These calculated values have been blurred a little, so none is exact.

We report the approximate r²SCAN highest saddle-point energy for solute jumps for diffusion of Ca-site Zn via Ca vacancies in fluorite-type calcium fluoride (#225, q=-2) as about 1.04 eV.
At the approximate r²SCAN level, the highest saddle-point energy for solute jumps for Si migration by the vacancy mechanism in Ag (Fm-3m, fcc, on Ag's site, paired with a vacancy of Ag) is 0.2 eV.
The highest saddle-point energy for solute jumps that approximate HSE assigns to Si migration by the vacancy mechanism in HfO2 (Pca21, polar orthorhombic, on Hf's site, paired with a vacancy of Hf, charge -4) is 2.63 eV.
For diffusion of O-site F via O vacancies in rutile titania (#136, q=+3) (remark: The guest and the vacancy have formal charges of one sign, so they may repel, and be kept together only by the definition), approximate HSE gives the highest saddle-point energy for solute jumps as 1.54 eV.
Method: approximate HSE; property: highest saddle-point energy for solute jumps; structure: diffusion of P-site N via P vacancies in zinc-blende indium(III) phosphide (#216, q=+1); value: about 2.47 eV.
The approximate r²SCAN value of the highest saddle-point energy for solute jumps for diffusion of N-site As via N vacancies in β-silicon nitride (#176, q=+1) is about 3.77 eV.
In this work, the highest saddle-point energy for solute jumps for diffusion of Zn-site Cu via Zn vacancies in zinc-blende ZnSe (#216, q=-2, unpaired electrons: 1) at the approximate HSE level is 1.94 eV.
Going by approximate r²SCAN, the highest saddle-point energy for solute jumps for diffusion of Ni-site Ga via Ni vacancies in fluorite-type nickel disilicide (#225) (remark: In r2SCAN the search met a form with two or more host atoms on other elements' sites, 3.3 eV under the path's top; The r2SCAN search in 96 sites also met a path whose top is at only about 3.0 eV) should be 0.5 eV.
The approximate HSE result for the highest saddle-point energy for solute jumps of diffusion of Te-site As via Te vacancies in zinc-blende cadmium telluride (#216, q=+1) is about 2.1 eV.
According to approximate r²SCAN, the highest saddle-point energy for solute jumps for diffusion of O-site C via O vacancies in rock-salt magnesia (#225, q=0, unpaired electrons: 2) (remark: If the spin changes on the way, to 0 unpaired electrons, the barrier in r2SCAN could be as low as 3.45 eV; If the spin changes on the way, to 0 unpaired electrons, the barrier in HSE06 could be as low as 3.22 eV) equals 3.49 eV.
In approximate r²SCAN, the highest saddle-point energy for solute jumps associated with diffusion of B-site Ga via B vacancies in zinc-blende boron nitride (#216, q=-3) is 0.4 eV.
For diffusion of P-site N via P vacancies in zinc-blende indium(III) phosphide (#216, q=-1), we find the approximate r²SCAN highest saddle-point energy for solute jumps to be about 1.98 eV.
In this work, the highest saddle-point energy for solute jumps for diffusion of Ti-site Si via Ti vacancies in hcp titanium (#194) at the approximate r²SCAN level is about 1.0 eV.
